Compound	Symmetry	System	Theory	Result
Ba₂NP₂Rh₂	C2/m	-	ML-DFT (r2SCAN)	plasma frequency 3.00 eV
Sb(0001) on C(001) (diamond structure)	-	-	ML-r²SCAN+rVV10 with HSE06 band edges	electron barrier 4.09 eV
Hf₁₀FeSnSb₇ (hafnium iron tin antimonide)	Immm	-	ML-DFT (r2SCAN)	shear modulus 56 GPa
As4Ru2O11	P-1	(001) surface	ML-DFT (r2SCAN)	surface energy 0.26 J/m²